Approximate values: calculated results with some random noise added.

What does approximate DFT-HSE06 give for the E_b (positive if bound) for neutral pair from neutral constituents of the F-Ti pair (F_O–Ti_Hf) in polar orthorhombic hafnium oxide (Pca2_1, #29)? 2.63 eV.
For amorphous Hf0.9Mg0.1O1.9 on SiGe3 (remark: a learned potential made the glass; this method failed its lab check), the approximate r2SCAN with hybrid band edges electron barrier from SiGe3 into Hf0.9Mg0.1O1.9 is about 2.01 eV.
For a system consisting of the C-C pair (C_O–C_O) in corundum (alumina) (remark: C_O–C_O(+4) may not be converged; the host may rearrange around C_O–C_O(+4); a level of C_O–C_O may be missing), the approximate DFT-HSE06 (2+/4+) charge transition level above the VBM is 1.5 eV.
The approximate DFT-HSE06 prediction for the energy at the Si site in bulk Si0.75Ge0.25 relative to the main interface site of substitutional Sn on Ge or Si sites at the Si0.75Ge0.25/Si(110) interface (2D concentration of 1.19×10¹⁴ atoms per cm²) (remark: the alloy is an ordered stand-in) is about 0.06 eV.
Note on substitutional Tl on Ge or Si sites at the Si0.5Ge0.5/Si(111) interface (2D concentration of 1.95×10¹⁴ atoms per cm²) (remark: the alloy is an ordered stand-in): E(impurity at interface) − E(impurity in bulk Si) with approximate DFT-HSE06 is about -0.20 eV.
The table lists the approximate DFT-r2SCAN ΔE_m for migration in the (0 0 1) plane for Ga migration by the interstitial mechanism in AlN (P63mc, wurtzite, charge +1) as about 0.3 eV.
System: F migration by the vacancy mechanism in LaAlO3 (R-3c, rhombohedral, on O's site, paired with a vacancy of O, charge +3) (remark: The guest and the vacancy have formal charges of one sign, so they may repel, and be kept together only by the definition); functional: approximate DFT-HSE06; highest transition state energy for dopant hopping: 0.53 eV.
We report the approximate DFT-r2SCAN Gibbs free energy of grain boundary segregation for the Al host with Mn solute at T = 900 K as about 0.0 eV.
